Surrogate-model predictions

* polar orthorhombic HfO2, boron atom occupying a hafnium site paired with the hafnium vacancy: estimated HSE06 binding energy associated with B_Hf(-1) + v_Hf(0) → B_Hf–v_Hf(-1) 1.19 eV